Estimates, from a fitted model

Columns: ML-estimated energy gap [eV]; ML-estimated Debye temperature [K]; ML-estimated bulk modulus K [gigapascals]
Co1.2Ni0.8Te3O8 3.4, 307, 51
BaZn2O2 2.6, 320, 79
SnHf0.98Zr0.02S3 1.4, 218, 31.6
Ga3Se4 2.2, 239, 43.6
Na0.95Li0.05YS2 3.9, 344, 47.3
RbAlBr4 5.8, 122, 9.6
Cu3Mo0.99W0.01S4 2.0, 281, 41.2
CdSc4P4Te (#160) 0.8, 337, 72
Ga1.3Sn0.7O3 3.4, 448, 125
Sr2IrNbS0.3O5.7 1.7, 383, 155
AgLaTe3Se8 1.3, 171, 30.1
Li6Zn2PN5 3.3, 670, 95
KGaSnS4 2.8, 206, 20.3
LaDyO3 5.5, 402, 145
Hf0.96Ti1.04O4 3.5, 513, 171
La2CoIr0.97Os0.03O6 (#14) 0.30, 325, 163
Nd3SiS6Br 2.8, 271, 56
Se5Ge0.42Sb2.58 1.0, 174, 31.8
EuTe0.97S0.03 2.1, 188, 40.3
La3W(BrO2)3 3.6, 282, 83
HoNi3Ga4O12 2.2, 549, 212
Sn0.51Al0.49O2 4.6, 657, 223
Li0.92GaPb0.08O2 4.4, 486, 95
Cr2.01Sc0.05S3 0.9, 416, 79